Hf3Ti9Sn3N8As3 (space group Pm)
functional: ML-r2SCAN meta-GGA
density: 7.32 g/cm³

Zn6Cu2Te8Pd3 (space group Fmm2)
functional: ML-r²SCAN+rVV10
density: 6.66 g/cm³

Ba4Cu5Ag (space group Amm2)
functional: ML-r2SCAN meta-GGA
density: 5.65 g/cm³

ordered Zn0.2Mg0.8Te (space group I-4)
functional: ML-r2SCAN meta-GGA
density: 4.05 g/cm³